{"compound": "AlY3V4O16", "space_group": "C222", "method": "ML-r2SCAN", "largest longitudinal g [mV m/N]": 1}
{"compound": "ordered Ba0.5Ca0.5O2", "space_group": "C2, no. 5", "method": "ML-r2SCAN", "largest longitudinal g [mV m/N]": 18}
{"compound": "AgBSe2", "space_group": "I-42d, no. 122", "method": "ML-r2SCAN", "largest longitudinal g [mV m/N]": 64}
{"compound": "AgMg2GaTe4", "space_group": "I-42m", "method": "ML-r2SCAN+rVV10 and r2SCAN", "largest longitudinal g [mV m/N]": 32}
{"compound": "Ba2Fe3O9", "space_group": "P21, no. 4", "method": "ML-PBEsol+U", "largest longitudinal g [mV m/N]": 38}
{"compound": "BaSrMgN2", "space_group": "I4mm", "method": "ML-r2SCAN", "largest longitudinal g [mV m/N]": 55}
{"compound": "Ca2LaLuO8", "space_group": "Pna21, no. 33", "method": "ML-r2SCAN+rVV10 and r2SCAN", "largest longitudinal g [mV m/N]": 15}
{"compound": "In(SH)3", "space_group": "P212121, no. 19", "method": "ML-r2SCAN", "largest longitudinal g [mV m/N]": 35}
{"compound": "NaZnPO4", "space_group": "Pna21", "method": "ML-r2SCAN", "largest longitudinal g [mV m/N]": 115}
{"compound": "Ba2ZnGe2OSe6", "space_group": "P-421m, no. 113", "method": "ML-r2SCAN", "largest longitudinal g [mV m/N]": 42}
{"compound": "CB4O7", "space_group": "Pmn21, no. 31", "method": "ML-r2SCAN", "largest longitudinal g [mV m/N]": 30}
{"compound": "Li4SbNb3O12", "space_group": "R3, no. 146", "method": "ML-r2SCAN", "largest longitudinal g [mV m/N]": 48}
{"compound": "NaNiIO6", "space_group": "P312, no. 149", "method": "ML-r2SCAN", "largest longitudinal g [mV m/N]": 23}
{"compound": "SrYCuBiO5", "space_group": "P4mm, no. 99", "method": "ML-PBEsol+U", "largest longitudinal g [mV m/N]": 80}
{"compound": "HgGa2Te3S", "space_group": "P1", "method": "ML-r2SCAN+rVV10 and PBEsol+U", "largest longitudinal g [mV m/N]": 46}
{"compound": "Ag2InGaSeS3", "space_group": "P1, no. 1", "method": "ML-r2SCAN+rVV10 and r2SCAN", "largest longitudinal g [mV m/N]": 97}
{"compound": "ordered CdSe0.2S0.8", "space_group": "I-4m2, no. 119", "method": "ML-r2SCAN+rVV10 and r2SCAN", "largest longitudinal g [mV m/N]": 85}
{"compound": "Cu4ZnSi2O7", "space_group": "C2, no. 5", "method": "ML-r2SCAN and PBEsol+U", "largest longitudinal g [mV m/N]": 83}
{"compound": "La3CuSiS7", "space_group": "P63, no. 173", "method": "ML-r2SCAN", "largest longitudinal g [mV m/N]": 60}
{"compound": "SnGe15Si8", "space_group": "P-42m, no. 111", "method": "ML-r2SCAN", "largest longitudinal g [mV m/N]": 3}
{"compound": "C12H22CdO14", "space_group": "C2, no. 5", "method": "ML-r2SCAN+rVV10 and r2SCAN", "largest longitudinal g [mV m/N]": 182}
{"compound": "Ba3Mg9Al4O16F4", "space_group": "P422, no. 89", "method": "ML-r2SCAN", "largest longitudinal g [mV m/N]": 2}
{"compound": "Nb3Sb(AsO4)6", "space_group": "R3, no. 146", "method": "ML-r2SCAN", "largest longitudinal g [mV m/N]": 85}